Read every value below as a machine-learned estimate of what the stated method would give, not as a calculation or measurement. Some random noise has been added.

In estimated HSE06, the incremental binding energy (separate cluster and interstitial minus the combined complex, all neutral) associated with one S atom in an interstitial position added to a single Be2V defect in diamond-cubic Ge (Fd-3m) is about 5.4 eV.
This section concerns the vacancy-centred AsNV cluster in Si (remark: all defects neutral), whose overall binding energy in estimated HSE06 is about 4.4 eV.
We report the estimated HSE06 binding energy (positive if they attract) (between neutral defects) for the complex formed by a P-for-Ge substitution and the O interstitial in zinc blende Si0.5Ge0.5 (F-43m, alloy in an ordered configuration) as 1.06 eV.
Estimated HSE06 puts the pairing energy (neutral pair from neutral constituents, > 0 is attractive) for a substitutional Au atom complexed with a substitutional Ba atom in diamond cubic silicon at 1.67 eV.
